formula, space group, theory, reflectance (550 nm) [%]
PdBi₆Ag, "P4/mmm, No. 123", ML-r²SCAN, 72
Pd3Si, Pnma, ML-r²SCAN, 56
Cs₂S₄AlGe₃, "P-4m2, No. 115", ML-r²SCAN, 20
La₄Ge₃, "I-43d, No. 220", ML-r²SCAN, 44
TiSeO, "R3m, No. 160", ML-r²SCAN+rVV10, 39
SrIr₄Sb₂, "I4₁/a, No. 88", ML-r²SCAN, 52
YUTi2S2, P6/mmm, ML-r²SCAN, 52
Y₆GaGe₁₀Ir₄Rh, "P4/mbm, No. 127", ML-r²SCAN, 47
Ta₁₁VN₁₂, "R32, No. 155", ML-r²SCAN, 50
Ca3Pt2Ga3, Cmcm, ML-r²SCAN, 55
Mg35Mn8TcOs6Rh14, R-3m, ML-r²SCAN, 56
BaCa₂VSi₄, "Cm, No. 8", ML-r²SCAN, 42